Predictions of a model fitted to DFT for materials that may not exist (not first-principles results).

When boron arsenide (001) contacted by TiCu is calculated with ML-r²SCAN, the interfacial energy γ is 0.20 J m-2.
When ZrH on ZnTe(001) is calculated with ML-r²SCAN, the interfacial energy γ is 0.00 J m-2.
When aluminum arsenide (110) contacted by dirhodium phosphide is calculated with ML-r²SCAN, the interfacial energy γ is 0.90 J m-2.
We ran ML-r²SCAN on gallium phosphide (110) contacted by V3Pt and found that its interfacial energy γ is 0.81 J m-2.
We ran ML-r²SCAN on H-terminated diamond(110) contacted by trichromium silicide and found that its interfacial energy γ is 1.93 J m-2.
When F-terminated diamond(110) contacted by VCoSi is calculated with ML-r²SCAN, the interfacial energy γ is -2.51 J m-2.
We ran ML-r²SCAN on YIr on ZnO(0001) and found that its interfacial energy γ is -2.34 J m-2.
We ran ML-r²SCAN on zinc oxide (10-10) contacted by Y3Si5 and found that its interfacial energy γ is -2.96 J m-2.
We ran ML-r²SCAN on indium phosphide (001) contacted by TaPt2 and found that its interfacial energy γ is 0.88 J m-2.
When silicon(111) contacted by purple plague is calculated with ML-r²SCAN, the interfacial energy γ is 0.89 J m-2.
When Sc5Pb3 on AlN(0001) is calculated with ML-r²SCAN, the interfacial energy γ is 1.44 J m-2.
When FeAl on InAlAs2(110) is calculated with ML-r²SCAN, the interfacial energy γ is 1.06 J m-2.
We ran ML-r²SCAN on silicon(111) contacted by ScIr, with interfacial Ge and found that its interfacial energy γ is 0.43 J m-2.
When Ti3Sb on O-terminated diamond(110) is calculated with ML-r²SCAN, the interfacial energy γ is -4.79 J m-2.
When zinc oxide (0001) contacted by ruthenium diboride is calculated with ML-r²SCAN, the interfacial energy γ is 0.57 J m-2.
We ran ML-r²SCAN on aluminum nitride (000-1) contacted by ScRh3 and found that its interfacial energy γ is 1.46 J m-2.
When gallium nitride (0001) contacted by hafnium is calculated with ML-r²SCAN, the interfacial energy γ is -3.62 J m-2.
When gallium nitride (000-1) contacted by YPb3 is calculated with ML-r²SCAN, the interfacial energy γ is 0.59 J m-2.
When gallium nitride (000-1) contacted by yttrium monotelluride is calculated with ML-r²SCAN, the interfacial energy γ is 0.45 J m-2.
We ran ML-r²SCAN on CaSn3 on 4H-SiC(0001) and found that its interfacial energy γ is 1.35 J m-2.
We ran ML-r²SCAN on PdAs2 on AlN(0001) and found that its interfacial energy γ is 2.23 J m-2.
When zinc selenide (110) contacted by dimolybdenum boride is calculated with ML-r²SCAN, the interfacial energy γ is 1.80 J m-2.
When cadmium telluride (001) contacted by ScZn is calculated with ML-r²SCAN, the interfacial energy γ is -0.28 J m-2.
We ran ML-r²SCAN on diamond(111) contacted by osmium diboride and found that its interfacial energy γ is 3.63 J m-2.